Estimates, from a fitted model

For each compound: ML-estimated compression modulus [GPa]; ML-estimated formation energy [eV/atom]; ML-estimated Debye temperature [kelvins]
CuCS₃, 25.5 -0.04 250
KEuO2 (space group R-3m), 80 -2.8 330
Ga₀.₀₄Sn₀.₉₆, 49.5 -0.03 190
GaVS₄, 25.9 -0.80 250
Ag₄Bi₄S₉, 58 -0.26 180
KSb₃, 15.8 -0.23 160
CaH₂SO₅, 47.3 -2.0 410
AgMn₄, 89 0.02 330
CeNiAs, 89 -1.1 280
NaOs₂O₆, 160 -1.2 350
Mn₀.₁₉Zn₀.₈₁Se, 61 -0.9 250
titanium orthosilicate (TiSiO₄), 173 -3.2 730
Ca₃In₆Cl₂O₁₉, 87 -1.8 350
Na₂Ho₂TiSe₆, 35.0 -1.7 190
NdFeAsO0.94F0.06, 96 -1.9 320
Ba₂Cu₆P₅, 75 -0.52 290